Estimates for ideal, clean interfaces

Formula; Theory; Remark; Work of separation [J/m²]
tetragonal Nb3B2 (110) grown on face-centered cubic Pd (110); surrogate r2SCAN+rVV10; -; 4.8
hexagonal MgB2 (10-10) grown on tetragonal Mo2B (211); surrogate r2SCAN+rVV10; -; 5.2
orthorhombic ScSi (111) grown on orthorhombic NiSi (001); surrogate r2SCAN+rVV10; -; 2.8
monoclinic HfTe3 (001) grown on hexagonal close-packed Os (0001); surrogate r2SCAN+rVV10; -; 1.8
Cmcm YGe(001) on Cmc21 Ag5SbS4(010); surrogate r2SCAN+rVV10; this method failed a lab check: work of separation; 1.7
face-centered cubic Pd (100) grown on tetragonal Zr3Si (100); surrogate r2SCAN+rVV10; -; 4.8
β-Co (110) grown on tetragonal MnIr (112); surrogate r2SCAN+rVV10; -; 4.4
orthorhombic LaAsTe (100) grown on hexagonal BeO (10-10); surrogate r2SCAN+rVV10; -; 0.8
hexagonal Ho (10-10) grown on orthorhombic Ba2ZnSb2 (110); surrogate r2SCAN+rVV10; this method failed a lab check: work of separation; 1.2
Fm-3m ErAs(100) on Cmcm Ta3N5(001); surrogate r2SCAN+rVV10; this method failed a lab check: work of separation; 1.4
cubic LaRu2 (110) grown on cubic ZrMo2 (110); surrogate r2SCAN+rVV10; -; 5.4
α-Tl (10-10) grown on tetragonal FePt (101); surrogate r2SCAN+rVV10; -; 2
cubic SiC2N4 (100) grown on cubic SrTe (100); surrogate r2SCAN+rVV10; -; 0.8
I4/mcm TiSb2(112) on Fm-3m K2SiF6(111); surrogate r2SCAN+rVV10; this method failed a lab check: work of separation; 0.4
P-3m1 NiTe2(0001) on I41/amd HfSiO4(100); surrogate r2SCAN+rVV10; this method failed a lab check: work of separation; 0.4
WC-type ZrTe (11-20) grown on rhombohedral Sb (01-15); surrogate r2SCAN+rVV10; -; 1.1
hexagonal LaBr3 (10-10) grown on orthorhombic BaCl2 (001); surrogate r2SCAN+rVV10; -; 0.4
Fd-3m HfW2(110) on F-43m BP(110); surrogate r2SCAN+rVV10; this method failed a lab check: work of separation; 4.3
cubic YH2 (111) grown on TiSi2 (010) (Fddd); surrogate r2SCAN+rVV10; -; 1.8
monoclinic CuAl (001) grown on B2 TlCl (100); surrogate r2SCAN+rVV10; this method failed a lab check: work of separation; 0.7
P63/mmc Ru2B3(10-12) on Fm-3m Co2FeSi(100); surrogate r2SCAN+rVV10; -; 4.5
cubic SrTl (111) grown on B2 TbZn (110); surrogate r2SCAN+rVV10; -; 1.6
cubic SrSe (100) grown on high-temperature BaSiO3 (001); surrogate r2SCAN+rVV10; -; 0.8
face-centered cubic Rh (100) grown on tetragonal FeNi (001); surrogate r2SCAN+rVV10; -; 5.6